Surrogate-model predictions

formula  space group  system  functional  remark  result
wurtzite zinc oxide  P6$_3$mc  pair made of sulfur incorporated on the oxygen sublattice and boron incorporated on the zinc sublattice  ML-HSE06 hybrid DFT  -  complex binding energy for p-type limit, E$_F$ = E$_v$ (energy cost of separating the pair) 0.22 eV
zinc-blende GaAs  F-43m  N on As's site next to Sb on Ga's site  ML-estimated HSE06 hybrid DFT  -  complex binding energy for N$_{\mathrm{As}}^{0}$ + Sb$_{\mathrm{Ga}}^{+2}$ + 2 e⁻ -> (N$_{\mathrm{As}}$–Sb$_{\mathrm{Ga}}$)$^{0}$ (energy cost of separating the pair) 0.74 eV
ferroelectric orthorhombic hafnium oxide  -  pair made of lanthanum incorporated on the hafnium sublattice and iron incorporated on the hafnium sublattice  surrogate HSE06 hybrid DFT  -  complex binding energy for Fe$_{\mathrm{Hf}}^{-1}$ + La$_{\mathrm{Hf}}^{-1}$ -> (Fe$_{\mathrm{Hf}}$–La$_{\mathrm{Hf}}$)$^{-2}$ (energy cost of separating the pair) 0.06 eV
bixbyite In2O3  Ia-3  Ti on In's site next to W on In's site  ML-predicted HSE06 hybrid DFT  shallow levels aren't counted  (+4/+3) thermodynamic transition level above the valence band edge 2.37 eV
wurtzite gallium nitride  P6$_3$mc  pair made of a native nitrogen interstitial and a lithium interstitial defect  surrogate HSE06 hybrid DFT  -  complex binding energy for Li$_{\mathrm{i}}^{+1}$ + N$_{\mathrm{i}}^{+1}$ -> (Li$_{\mathrm{i}}$–N$_{\mathrm{i}}$)$^{+2}$ (energy cost of separating the pair) -0.36 eV
baddeleyite (zirconia)  -  pair made of a chlorine interstitial defect and fluorine incorporated on the oxygen sublattice  ML-estimated HSE06 hybrid DFT  -  complex binding energy for F$_{\mathrm{O}}^{+1}$ + Cl$_{\mathrm{i}}^{-1}$ -> (F$_{\mathrm{O}}$–Cl$_{\mathrm{i}}$)$^{0}$ (energy cost of separating the pair) 0.63 eV
monoclinic HZO  Pc  pair made of indium incorporated on the zirconium sublattice and aluminum incorporated on the hafnium sublattice, ordered alloy structure  ML-predicted HSE06 hybrid DFT  -  complex binding energy for Al$_{\mathrm{Hf}}^{0}$ + In$_{\mathrm{Zr}}^{0}$ -> (Al$_{\mathrm{Hf}}$–In$_{\mathrm{Zr}}$)$^{0}$ (energy cost of separating the pair) 1.2 eV
3C-silicon carbide  F-43m  pair made of a cobalt interstitial defect and phosphorus incorporated on the silicon sublattice  ML-HSE06 hybrid DFT  shallow levels aren't counted  (+3/+2) thermodynamic transition level above the valence band edge 0.09 eV
hexagonal lanthanum oxide  -  pair made of a vacancy on the lanthanum sublattice and sodium incorporated on the lanthanum sublattice  surrogate HSE06 hybrid DFT  shallow levels aren't counted  (−3/−5) thermodynamic transition level above the valence band edge 1.98 eV
2H-molybdenum disulfide  P6$_3$/mmc  pair made of copper incorporated on the molybdenum sublattice and chlorine incorporated on the sulfur sublattice  ML-predicted HSE06 hybrid DFT  shallow levels aren't counted  (−1/−2) thermodynamic transition level above the valence band edge 0.96 eV
cubic gallium phosphide  -  pair made of fluorine incorporated on the phosphorus sublattice and calcium incorporated on the gallium sublattice  ML-HSE06 hybrid DFT  -  complex binding energy for neutral pair from neutral constituents (energy cost of separating the pair) 2.82 eV
wurtzite aluminum nitride  P6$_3$mc  pair made of tungsten incorporated on the aluminum sublattice and germanium incorporated on the aluminum sublattice  ML-predicted HSE06 hybrid DFT  -  complex binding energy for Ge$_{\mathrm{Al}}^{-1}$ + W$_{\mathrm{Al}}^{-1}$ -> (Ge$_{\mathrm{Al}}$–W$_{\mathrm{Al}}$)$^{-2}$ (energy cost of separating the pair) 0.6 eV
C  Fd-3m  Ba migration by the vacancy mechanism, diamond-cubic, on C's site, paired with a vacancy of C, charge +2  ML-predicted r2SCAN meta-GGA  -  migration barrier 9.07 eV
c-boron nitride  -  pair made of a lithium interstitial defect and phosphorus incorporated on the nitrogen sublattice  ML-estimated HSE06 hybrid DFT  -  complex binding energy for n-type limit, E$_F$ = E$_c$ (energy cost of separating the pair) 0.91 eV
silicon-I  -  pair made of a native silicon interstitial and a fluorine interstitial defect  ML-HSE06 hybrid DFT  shallow levels aren't counted  (+1/−1) thermodynamic transition level below the conduction band edge 0.18 eV
orthorhombic disilicon dinitride oxide  Cmc2$_1$  titanium hopping between interstitial positions, q=+4  estimated HSE06 hybrid DFT  -  migration barrier 1.19 eV
rutile tin dioxide  -  pair made of tantalum incorporated on the tin sublattice and sodium incorporated on the tin sublattice  estimated HSE06 hybrid DFT  shallow levels aren't counted  (0/−1) thermodynamic transition level above the valence band edge 0.86 eV
α-alumina  R-3c  pair made of lithium incorporated on the aluminum sublattice and iron incorporated on the aluminum sublattice  ML-estimated HSE06 hybrid DFT  shallow levels aren't counted  (−1/−2) thermodynamic transition level below the conduction band edge 5.97 eV
cubic scandium oxide  Ia-3  pair made of a hydrogen interstitial defect and germanium incorporated on the scandium sublattice  ML-HSE06 hybrid DFT  shallow levels aren't counted  (+2/0) thermodynamic transition level above the valence band edge 3.22 eV
zinc-blende InP  F-43m  Be on In's site next to Re on In's site  ML-predicted HSE06 hybrid DFT  shallow levels aren't counted  (0/−1) thermodynamic transition level above the valence band edge 1.33 eV
CuAu-I ordered InGaAs$_2$  -  pair made of a vacancy on the indium sublattice and tungsten incorporated on the gallium sublattice, ordered alloy structure  estimated HSE06 hybrid DFT  -  complex binding energy for n-type limit, E$_F$ = E$_c$ (energy cost of separating the pair) 0.96 eV
zinc-blende boron arsenide  F-43m  zirconium hopping between interstitial positions, q=+4  ML-estimated r2SCAN meta-GGA  -  migration barrier 2.82 eV
anatase titanium dioxide  I4$_1$/amd  pair made of yttrium incorporated on the titanium sublattice and hafnium incorporated on the titanium sublattice  ML-estimated HSE06 hybrid DFT  -  complex binding energy for neutral pair from neutral constituents (energy cost of separating the pair) -0.06 eV
alpha-quartz SiO2  P3221  Cu on Si's site next to Sn on Si's site  surrogate HSE06 hybrid DFT  -  complex binding energy for p-type limit, E$_F$ = E$_v$ (energy cost of separating the pair) 0.36 eV
zinc-blende SiGe  -  pair made of tantalum incorporated on the germanium sublattice and magnesium incorporated on the silicon sublattice, ordered alloy structure  ML-HSE06 hybrid DFT  -  complex binding energy for neutral pair from neutral constituents (energy cost of separating the pair) 1.74 eV
rutile germanium dioxide  P4$_2$/mnm  pair made of antimony incorporated on the germanium sublattice and iron incorporated on the germanium sublattice  surrogate HSE06 hybrid DFT  -  complex binding energy for Fe$_{\mathrm{Ge}}^{0}$ + Sb$_{\mathrm{Ge}}^{+1}$ -> (Fe$_{\mathrm{Ge}}$–Sb$_{\mathrm{Ge}}$)$^{+1}$ (energy cost of separating the pair) 0.19 eV
diamond-cubic germanium  Fd-3m  cadmium hopping between interstitial positions, q=+2  surrogate HSE06 hybrid DFT  -  migration barrier 0.44 eV
WC-type tantalum nitride  P-6m2  nitrogen-vacancy-assisted migration of nitrogen-site copper  surrogate r2SCAN meta-GGA  -  migration barrier 4.63 eV
rhombohedral yttrium oxyfluoride  R-3m  argon hopping between interstitial positions, q=0  surrogate r2SCAN meta-GGA  -  migration barrier 1.46 eV
Cu2O  Pn-3m  Zr migration by the interstitial mechanism, cuprite, charge +2  ML-predicted r2SCAN meta-GGA  -  migration barrier 0.74 eV
bixbyite yttrium oxide  Ia-3  iodine hopping between interstitial positions, q=+1  estimated r2SCAN meta-GGA  -  migration barrier 1.24 eV
zircon-type ZrSiO$_4$  -  pair made of tantalum incorporated on the zirconium sublattice and antimony incorporated on the zirconium sublattice  estimated HSE06 hybrid DFT  -  complex binding energy for Sb$_{\mathrm{Zr}}^{-1}$ + Ta$_{\mathrm{Zr}}^{+1}$ -> (Sb$_{\mathrm{Zr}}$–Ta$_{\mathrm{Zr}}$)$^{0}$ (energy cost of separating the pair) 0.47 eV